Surrogate-model predictions

monoclinic HfO₂, Crᵢ-Lu_Hf / ML-predicted HSE06 / binding energy (positive if they attract) (Lu_Hf(-1) + Cr_i(+1) → Lu_Hf–Cr_i(0)): 0.43 eV
diamond cubic Si (Fd-3m), Coᵢ-C_Si / estimated HSE06 / binding energy (positive if they attract) (C_Si(0) + Co_i(0) → C_Si–Co_i(0)): 0.08 eV